{"formula": "Ga₃Fe₂Si₇Mo", "sg": "C2/c", "xc": "ML-r2SCAN meta-GGA", "plasma energy [eV]": 1.69}
{"formula": "Ba-Mg-Al-Zn compound Ba₇Mg₃Al₁₄Zn₁₁", "sg": "P4₂/mmc", "xc": "ML-r2SCAN meta-GGA", "plasma energy [eV]": 3.22}
{"formula": "Ti12Zn3Ni8Pd5", "sg": "Cmce", "xc": "ML-r2SCAN+rVV10", "plasma energy [eV]": 2.13}
{"formula": "Pm₆Nb₁₀C₃N₁₂", "sg": "I-4m2", "xc": "ML-r2SCAN meta-GGA", "ħω_p (r²SCAN) [eV]": 3.40}